formula	symmetry	system	method	remark	result
trigonal MnNi6OF12	P3, trigonal	-	ML-r2SCAN+U	-	valence-band hole effective mass 14.4 m₀
rhombohedral Sc4C2Bi	R-3m, rhombohedral	-	ML-r²SCAN	-	ρ(300 K) 30.1 μΩ cm
orthorhombic ScSn2(010)	Cmmm, orthorhombic	-	ML-r²SCAN	-	r2SCAN Ead(CO) -1.13 eV
CsMgAl3H12	P21/c	-	ML-r²SCAN	-	shear modulus of elasticity 5.7 GPa
rhombohedral MgOs5	R32, rhombohedral	-	ML-r²SCAN	-	formation energy per atom 0.14 eV/atom
amorphous Hf84Ba16 oxide	-	-	ML-r2SCAN+rVV10	a learned potential made the glass	tensile modulus 116 GPa
Pt impurity in Rh at T = 600 K	-	-	ML-r²SCAN	-	ΔG_seg (bulk → GB) -0.22 eV
monoclinic Cs2CaV2O7	P21/c, monoclinic	T = 300 K	ML-r²SCAN	-	lattice thermal conductivity without isotope scattering 0.73 W/m-K
GaAs1−xPx (x = 0.3125)/AlAs1−xPx (x = 0.4375) heterojunction, coherently strained to (001)-oriented GaAs0.875Sb0.125	-	-	ML-HSE06+SOC	this method failed a lab check	VBO (GaAs0.6875P0.3125 − AlAs0.5625P0.4375) 0.64 eV
Mo(110) on top of graphite-structured C(0001)	-	-	ML-r2SCAN+rVV10	this method failed a lab check	interfacial cleavage energy 1.10 J/m^2
a-N0.65Nb0.35	-	-	ML-r²SCAN	a learned potential made the glass; the modulus is about 15% above a fully relaxed glass's	tensile modulus 138 GPa
monoclinic LiAl3ON3H	C2/m, monoclinic	-	ML-r²SCAN	-	effective mass of electrons 0.46 m₀